Please note that all values here are machine-learned estimates of the indicated method's results, not actual calculations or measurements. Some random noise has been added.

We report the ML-estimated HSE06 E_bind (isolated defects minus complex) for neutral pair from neutral constituents for sodium at an interstitial site adjacent to platinum at an interstitial site in zinc-blende Si0.5Ge0.5 (No. 216, ordered arrangement of the alloy atoms) as 1.6 eV.
We report the ML-estimated HSE06 binding energy (positive if they attract) (between neutral defects) for Ba on Ge's site next to Na on Ge's site in diamond-cubic Ge (Fd-3m) as 2.4 eV.
For Cl$_{\mathrm{O}}$–Cl$_{\mathrm{i}}$ in rutile tin dioxide (P4$_2$/mnm, tetragonal), the ML-estimated HSE06 pair binding energy (neutral pair from neutral constituents, > 0 is attractive) is 1.81 eV.
ML-estimated HSE06 predicts the binding energy (positive if they attract) (between neutral defects) for Ta on Ga's site next to interstitial F in β-Ga2O3 (C2/m) to be 4.7 eV.
The interfacial segregation energy (energy at the preferred interface site, taking the semiconductor interior as zero) for substitutional Be on the Si site at an interface site in the VSi2 (CrSi2 type)/Si (110) stack (remark: an idealized interface), according to ML-estimated r2SCAN, is -1.7 eV.
Modelling C on Hf's site next to Si on O's site in HfZrO4 (Pc, an ordered alloy) with ML-estimated HSE06, one finds that the binding energy (neutral pair from neutral constituents, isolated defects minus complex) is about 3.3 eV.
We consider Te occupying one Si site at the plane of contact between a-Y0.6B0.4O1.5 and Si (001) (remark: an idealized interface; a learned potential made the glass), for which the ML-estimated r2SCAN segregation energy per dopant atom is about -0.85 eV.
ML-estimated HSE06 puts the trap binding energy (last interstitial only, all species neutral, positive if trapped) for the C_i defect attached to a complex of one vacancy and three Mg on adjoining lattice sites in germanium (Ge) at about 3.2 eV.
The work of separation (relaxed, with the impurity staying on whichever surface gives the lower energy) obtained with ML-estimated r2SCAN for an overlayer of Al (001) on rhenium diboride-type ReB2 (10-10) with B at an areal density of 12.3 nm^-2 at the buried interface (remark: not checked against measurements) is 2.54 J m-2.
With exchange and correlation described by ML-estimated r2SCAN, the segregation energy for Zn on a host lattice site at the boundary between Si (111) and a film of Sb (remark: an idealized interface) is -1.09 eV.
For the pair binding energy for neutral pair from neutral constituents (> 0 is attractive) for a vacancy of Si next to O on Ge's site in zinc-blende SiGe (F-43m, an ordered alloy), the ML-estimated HSE06 value is 1.68 eV.
This section concerns B on the Ge sublattice placed at the Cr-on-Ge (111) interface (remark: an idealized interface), whose minimum segregation energy (interface minus semiconductor interior, at the most favourable site) in ML-estimated r2SCAN is -0.9 eV.
This section concerns a vacancy of Y next to Se on O's site in cubic Y2O3 (Ia-3), whose association energy (energy released on pairing) for neutral defects in ML-estimated HSE06 is about 3.32 eV.
